Surrogate-model predictions

Formula	Space group	Case	Functional	Binding energy (attraction positive) for Cl_S(+1) + Zr_Mo(-2) → Cl_S–Zr_Mo(-1) [eV]
molybdenite (MoS2)	P63/mmc	complex of Cl at a S site and Zr replacing a Mo atom	ML-HSE06	1.27